Calculated results with some random noise added

Crystal, Symmetry, System, Method, Remark, Result
beta-Ga2O3, -, C_O-Hf_Ga complex, approximate HSE, -, transition level above valence band (+1/-1) 3.11 eV
alpha-quartz SiO2, P3221, B on Si's site next to interstitial Na, approximate HSE, the host may rearrange around B_Si–Na_i(-2); some electrons of B_Si–Na_i(-2) may be the host's own, transition level above valence band (0/-2) 7.51 eV
HfZrO4, Pc, "N on O's site next to Ta on Hf's site, an ordered alloy", approximate HSE, the host may rearrange around N_O–Ta_Hf(+6); N_O–Ta_Hf(+6) may not be converged; the host may rearrange around N_O(+5); N_O(+5) may not be converged, binding energy (positive if they attract) (N_O(+5) + Ta_Hf(+1) → N_O–Ta_Hf(+6)) -0.64 eV
wurtzite GaN, "P63mc, #186", As_N-Cd_Ga complex, approximate HSE, As_N–Cd_Ga can rearrange into a lower defect, binding energy (positive if they attract) (between neutral defects) 0.43 eV